These calculated values have been blurred a little, so none is exact

Compound & Space group & System & Method & Remark & Result \\
\hline
monoclinic HfO2 & - & Zr at a site normally held by Hf in the first coordination shell of W substituting for Hf & approximate HSE06 & - & (+2/+1) level measured from the valence band maximum 3.14 eV \\
α-quartz SiO2 & - & Zr_Si-Li_i pair & approximate HSE06 & the host may rearrange around Zr_Si–Li_i(-1) & thermodynamic charge transition level (0/-1) from the valence band 6.2 eV \\
hexagonal La2O3 & P-3m1 & F_O substitutional defect next to a single Hf atom replacing La & approximate HSE06 & - & thermodynamic charge transition level (-1/-2) from the valence band 5.2 eV \\
wurtzite GaN & - & Be on Ga's site next to a vacancy of Ga & approximate HSE06 & Be_Ga–v_Ga(0) can rearrange into a lower defect; Be_Ga–v_Ga can rearrange into a lower defect & transition level above valence band (0/-1) 0.63 eV \\
monoclinic ZrO2 & - & complex of substitutional C on the O sublattice and Hf at a Zr site & approximate HSE06 & - & +1/-2 thermodynamic level (from VBM) 2.88 eV \\
bulk 2H-MoS2 & - & Ti on Mo's site & approximate HSE06 & - & -1/-2 thermodynamic level (from VBM) 0.74 eV \\
wurtzite AlN & - & C on N's site & approximate HSE06 & - & +1/0 thermodynamic level (from VBM) 1.15 eV \\
bixbyite Y2O3 & - & silicon atom occupying an yttrium site next to a hydrogen atom at an interstitial site & approximate HSE06 & Si_Y–H_i(-2) has rearranged away from the named sites & transition level above valence band (0/-2) 4.75 eV \\